According to ML-r²SCAN, Cu₂Ta₃O₉ in P1, #1 has a net magnetic moment μ of 0.09 μ_B/atom. According to ML-r²SCAN, Mg₆Fe₅ in I4/mmm, #139 has a net magnetic moment μ of 0.97 μ_B/atom.